Surrogate-model predictions

rhodium (111) (Fm-3m) deposited on magnesium antimonate (100) (P4_2/mnm) by ML-r²SCAN+rVV10 (remark: this method failed a lab check: work of separation) -> work of separation 1.82 J/m²
barium (110)/lithium chloride (110) interface by ML-r²SCAN+rVV10 (remark: this method failed a lab check: a work of adhesion's change between two substrates) -> work of separation 0.48 J/m²
thorium monoselenide (100) (Fm-3m) deposited on hafnium carbide (100) (Fm-3m) by ML-r²SCAN+rVV10 -> work of separation 1.3 J/m²
Im-3m Ta(100) on Cmcm TlI(010) by ML-r²SCAN+rVV10 (remark: this method failed a lab check: work of separation) -> work of separation 1.21 J/m²
CuPd (110)/BaO-terminated barium zirconate (001) interface by ML-r²SCAN+rVV10 (remark: this method failed a lab check: a work of adhesion's change between two substrates) -> work of separation 1.04 J/m²
Pm-3n Nb3Sn(100) on Pm-3m YbIn(100) by ML-r²SCAN+rVV10 -> work of separation 2.99 J/m²
Im-3m W(111) on F-43m GaP(111)B by ML-r²SCAN+rVV10 (remark: this method failed a lab check: work of separation) -> work of separation 3.62 J/m²
TmAu (111) (Pm-3m) deposited on rhodium silicide (111) (P2_13) by ML-r²SCAN+rVV10 -> work of separation 3.24 J/m²